ML estimates for known or invented materials.

According to ML-HSE06 + spin-orbit coupling, the Al0.9375Ga0.0625As0.5P0.5–GaAsSb (Sb content 81.25%) heterointerface grown on AlAs0.375P0.625(001) (remark: this method failed a lab check) has a valence band discontinuity ΔE_v (positive if higher in the first layer) of -1.8 eV.